Surrogate-model predictions for known or invented materials.

When Cs3TeF8 (space group I-42m) is calculated with ML-r²SCAN, the largest thickness coupling k2 is 1.77 %.

When BaK2SiSe4 (space group I-42m) is calculated with ML-r²SCAN+rVV10 shifted to the HSE06 gap, the Abbe number is 16.7.

We ran ML-r²SCAN+rVV10 on RaC4N6 (space group Pnma) and found that its distance to the next conduction band is 0.03 eV.

We ran ML-r²SCAN+rVV10 on GaSr3As3 (space group Pnma) and found that its estimated gap slope with log volume is 1.19 eV.